{"compound": "monoclinic Nd₄N₂S₃", "space_group": "C2/c", "method": "ML-DFT (r2SCAN)", "high-frequency relative permittivity": 6.6}
{"compound": "trigonal Mg₂Cd₂O₃(OH)₂", "space_group": "P3̄m1", "method": "ML-DFT (r2SCAN)", "high-frequency relative permittivity": 3.7}
{"compound": "tetragonal Ca₂Mg₂GeSi", "space_group": "P4mm", "method": "ML-hybrid DFT (HSE06)", "high-frequency relative permittivity": 15}
{"compound": "triclinic CaMn₂(P₂O₇)₂", "space_group": "P1̄", "method": "ML-hybrid DFT (HSE06)", "high-frequency relative permittivity": 3.0}
{"compound": "triclinic copper iridium fluoride CuIrF₆", "space_group": "P1̄", "method": "ML-r²SCAN and HSE06", "high-frequency relative permittivity": 3.1}
{"compound": "orthorhombic strontium cobalt oxide SrCo₂O₄", "space_group": "Pmmn", "method": "ML-HSE06, on the structure from r²SCAN+U+rVV10", "high-frequency relative permittivity": 4.8}
{"compound": "Sr4Ti3MoO12", "space_group": "C2/m", "method": "ML-DFT (r2SCAN)", "high-frequency relative permittivity": 6.6}
{"compound": "monoclinic NaAlP₂S₆", "space_group": "C2", "method": "ML-DFT (r2SCAN)", "high-frequency relative permittivity": 4.8}
{"compound": "orthorhombic radium zinc telluride Ra₃ZnTe₄", "space_group": "Pnma", "method": "ML-r²SCAN+rVV10 and PBEsol+U", "high-frequency relative permittivity": 6.6}
{"compound": "monoclinic strontium magnesium vanadium oxide Sr₃MgV₁₂O₃₂", "space_group": "C2/m", "method": "ML-hybrid DFT (HSE06)", "high-frequency relative permittivity": 4.0}
{"compound": "monoclinic La₂Te₂O₉", "space_group": "C2", "method": "ML-DFT (r2SCAN)", "ion-clamped dielectric constant (r²SCAN)": 3.9}
{"compound": "triclinic NaBaAlWO₆", "space_group": "P1", "method": "ML-DFT (r2SCAN)", "high-frequency relative permittivity": 4.0}
{"compound": "orthorhombic Mg₃C₆SO₁₄", "space_group": "Pmc2₁", "method": "ML-DFT (r2SCAN)", "ion-clamped dielectric constant (r²SCAN)": 2.5}
{"compound": "rhombohedral potassium promethium sulfide KPmS₂", "space_group": "R3̄m", "method": "ML-hybrid DFT (HSE06)", "high-frequency relative permittivity": 4.4}
{"compound": "delafossite PrCuO₂", "method": "ML-DFT (r2SCAN)", "high-frequency relative permittivity": 4.7}
{"compound": "CaFeBV2O8(OH)2", "space_group": "C2/c", "method": "ML-r²SCAN+U and HSE06", "high-frequency relative permittivity": 3.7}
{"compound": "orthorhombic NaCaSbTe₃", "space_group": "Imm2", "method": "ML-r²SCAN and r²SCAN+rVV10", "high-frequency relative permittivity": 14}
{"compound": "monoclinic magnesium chromium fluoride Mg₃Cr₂F₁₂", "space_group": "P2₁/c", "method": "ML-r²SCAN and HSE06", "high-frequency relative permittivity": 2.1}
{"compound": "orthorhombic calcium zirconium titanium oxide Ca₂ZrTiO₆", "space_group": "Ama2", "method": "ML-DFT (r2SCAN)", "high-frequency relative permittivity": 4.5}
{"compound": "Na2Li2MnO3", "space_group": "P63/mmc", "method": "ML-HSE06, on the structure from r²SCAN+U", "high-frequency relative permittivity": 3.0}
{"compound": "triclinic Ag₂MgZn₃Ga₂S₈", "space_group": "P1", "method": "ML-DFT (r2SCAN)", "high-frequency relative permittivity": 5.5}
{"compound": "monoclinic Pr₂Ta₂O₇Cl₂", "space_group": "C2/m", "method": "ML-DFT (r2SCAN)", "ion-clamped dielectric constant (r²SCAN)": 4.5}
{"compound": "monoclinic CoScCO₅", "space_group": "C2/c", "method": "ML-DFT (r2SCAN)", "high-frequency relative permittivity": 4.6}
{"compound": "hexagonal praseodymium gadolinium hafnium oxide PrGdHfO₅", "space_group": "P6₃/mcm", "method": "ML-r²SCAN and HSE06", "high-frequency relative permittivity": 3.8}
{"compound": "rhombohedral lanthanum scandium sulfide La₃ScS₆", "space_group": "R3̄", "method": "ML-DFT (r2SCAN)", "ion-clamped dielectric constant (r²SCAN)": 5.6}
{"compound": "tetragonal Y₃PS₃", "space_group": "I4̄", "method": "ML-DFT (r2SCAN)", "high-frequency relative permittivity": 8}
{"compound": "Sr3Ca8Te3Mo6O36", "space_group": "P-1", "method": "ML-DFT (r2SCAN)", "high-frequency relative permittivity": 4.0}
{"compound": "monoclinic strontium calcium uranium nitride Sr₂CaUN₄", "space_group": "P2/m", "method": "ML-hybrid DFT (HSE06)", "high-frequency relative permittivity": 6.1}
{"compound": "orthorhombic calcium lead hafnium sulfide CaPbHf₂S₆", "space_group": "Pmn2₁", "method": "ML-HSEsol", "high-frequency relative permittivity": 7.8}
{"compound": "monoclinic As₂SeF₈", "space_group": "P2/c", "method": "ML-DFT (r2SCAN)", "ion-clamped dielectric constant (r²SCAN)": 2.4}
{"compound": "hexagonal potassium copper iron oxide KCuFe₂O₄", "space_group": "P6̄m2", "method": "ML-hybrid DFT (HSE06)", "high-frequency relative permittivity": 5.1}
{"compound": "monoclinic yttrium holmium copper oxide YHo₂CuO₄", "space_group": "Cm", "method": "ML-DFT (r2SCAN)", "high-frequency relative permittivity": 5.4}